Machine-learning estimates, not calculations

ML-r²SCAN+rVV10 run on 1T'-MoTe2(001) on a cubic V3Si(100) substrate finished: separation work = 1.58 J/m2